ML estimates for real and hypothetical materials:

We ran ML-r2SCAN+rVV10 on MnRuS2I [C2/m] and found that its highest longitudinal phonon frequency at gamma is 378 cm-1. When ordered Rb2K0.5Li0.5GaF6 [R-3m] is calculated with ML-DFT-r2SCAN, the highest longitudinal phonon frequency at gamma is 578 cm-1. We ran ML-DFT-r2SCAN on Sr5Sc2O8 [I4/mmm] and found that its highest longitudinal phonon frequency at gamma is 696 cm-1. We ran ML-DFT-r2SCAN on Sc2GeSe4 [Pnma] and found that its highest longitudinal phonon frequency at gamma is 305 cm-1. We ran ML-DFT-r2SCAN on Sr3GdHf4Sb2O16 [P-1] and found that its highest longitudinal phonon frequency at gamma is 777 cm-1. When ZrMgO3 [P3] is calculated with ML-r2SCAN+U, the highest longitudinal phonon frequency at gamma is 738 cm-1. We ran ML-r2SCAN+U on Cs2RbCoF6 [Pmm2] and found that its highest longitudinal phonon frequency at gamma is 549 cm-1. We ran ML-r2SCAN+U on CaZn3Ni9PdO15 [R-3] and found that its highest longitudinal phonon frequency at gamma is 596 cm-1. When Ca3Bi(BO3)3 [R-3] is calculated with ML-DFT-r2SCAN, the highest longitudinal phonon frequency at gamma is 1368 cm-1. We ran ML-DFT-r2SCAN on Sr3Bi(BO3)3 [C2/c] and found that its highest longitudinal phonon frequency at gamma is 1362 cm-1. When CsMgAlF6 [Pm] is calculated with ML-DFT-r2SCAN, the highest longitudinal phonon frequency at gamma is 716 cm-1. We ran ML-DFT-r2SCAN on Mo2LiAsSe4 [I-4] and found that its highest longitudinal phonon frequency at gamma is 383 cm-1. We ran ML-DFT-r2SCAN on type IV KGdP4O12 and found that its highest longitudinal phonon frequency at gamma is 1335 cm-1. When SrBi2O4 [C2/m] is calculated with ML-r2SCAN+rVV10, the highest longitudinal phonon frequency at gamma is 646 cm-1. We ran ML-r2SCAN+rVV10 on Ba5O4Se [Immm] and found that its highest longitudinal phonon frequency at gamma is 409 cm-1. We ran ML-DFT-r2SCAN on BiMgTaO5 [P21/c] and found that its highest longitudinal phonon frequency at gamma is 850 cm-1. When InGaS3 [Cmc21] is calculated with ML-r2SCAN+rVV10, the highest longitudinal phonon frequency at gamma is 399 cm-1. We ran ML-DFT-r2SCAN on LiNbO3 (lithium niobate) [R-3] and found that its highest longitudinal phonon frequency at gamma is 803 cm-1. When ScClO2F6 [Pmm2] is calculated with ML-r2SCAN+rVV10, the highest longitudinal phonon frequency at gamma is 1399 cm-1. When Al2TiO5 (aluminum titanate) [Pnma] is calculated with ML-DFT-r2SCAN, the highest longitudinal phonon frequency at gamma is 991 cm-1. When C3H16F7N [P6_3] is calculated with ML-r2SCAN+U, the highest longitudinal phonon frequency at gamma is 3413 cm-1. We ran ML-DFT-r2SCAN on CaGaH5 [Pnma] and found that its highest longitudinal phonon frequency at gamma is 1895 cm-1. When KGa2Cl7 [Pna2_1] is calculated with ML-r2SCAN+rVV10, the highest longitudinal phonon frequency at gamma is 408 cm-1. When Na2TiGeO5 [P4/nmm] is calculated with ML-DFT-r2SCAN, the highest longitudinal phonon frequency at gamma is 956 cm-1.